Estimates for ideal, clean interfaces

{"compound": "F-43m AlSb(100) on Pnma AlO2H(100)", "method": "surrogate r2SCAN+rVV10", "work of separation W_sep [J/m²]": 0.62}
{"compound": "ZrNi3(10-10) [P63/mmc]/MoS2(0001) [P63/mmc]", "method": "surrogate r2SCAN+rVV10", "remark": "this method failed a lab check: work of separation", "work of separation W_sep [J/m²]": 1.67}
{"compound": "Pm-3m HoHg(110) on I41/a SrZnF4(001)", "method": "surrogate r2SCAN+rVV10", "remark": "this method failed a lab check: work of separation", "work of separation W_sep [J/m²]": 1.49}
{"compound": "Ir(111) [Fm-3m]/YPt2(111) [Fd-3m]", "method": "surrogate r2SCAN+rVV10", "work of separation W_sep [J/m²]": 4.37}
{"compound": "Nb5Ge3(110) [I4/mcm]/V3Ge(100) [Pm-3n]", "method": "surrogate r2SCAN+rVV10", "work of separation W_sep [J/m²]": 4.05}
{"compound": "Pm-3m ZrRu(111) on P-3m1 SnSe2(0001)", "method": "surrogate r2SCAN+rVV10", "remark": "this method failed a lab check: work of separation", "work of separation W_sep [J/m²]": 3.14}
{"compound": "SrGa4O7(110) [C2/c]/Al4C3(0001) [R-3m]", "method": "surrogate r2SCAN+rVV10", "work of separation W_sep [J/m²]": 1.5}
{"compound": "Ti2GaN(0001) [P63/mmc]/NbN(100) [Fm-3m]", "method": "surrogate r2SCAN+rVV10", "work of separation W_sep [J/m²]": 3.63}
{"compound": "Cu6Sn5(001) [C2/c]/Pd7Se2(10-1) [P21/c]", "method": "surrogate r2SCAN+rVV10", "work of separation W_sep [J/m²]": 2.64}
{"compound": "NiSi(001) [Pnma]/Ta(100) [Im-3m]", "method": "surrogate r2SCAN+rVV10", "work of separation W_sep [J/m²]": 4.72}
{"compound": "Fd-3m LaRh2(110) on P63mc ZnO(11-20)", "method": "surrogate r2SCAN+rVV10", "remark": "this method failed a lab check: work of separation", "work of separation W_sep [J/m²]": 2.31}
{"compound": "ZnTiO3(0001) [R-3]/YAlO3(110) [Pnma]", "method": "surrogate r2SCAN+rVV10", "work of separation W_sep [J/m²]": 1.78}
{"compound": "RbBr(100) [Fm-3m]/RbAlF4(001) [P4/mbm]", "method": "surrogate r2SCAN+rVV10", "work of separation W_sep [J/m²]": 0.19}
{"compound": "Sr2TiO4(001) (K2NiF4 structure)/Os(0001) interface", "method": "surrogate r2SCAN+rVV10", "remark": "this method failed a lab check: a work of adhesion's change between two substrates", "work of separation W_sep [J/m²]": 0.84}
{"compound": "MgB2(10-11) [P6/mmm]/PdCoO2(01-12) [R-3m]", "method": "surrogate r2SCAN+rVV10", "work of separation W_sep [J/m²]": 2.46}
{"compound": "CuAl2(110) [I4/mcm]/VTc(111) [Pm-3m]", "method": "surrogate r2SCAN+rVV10", "work of separation W_sep [J/m²]": 4.53}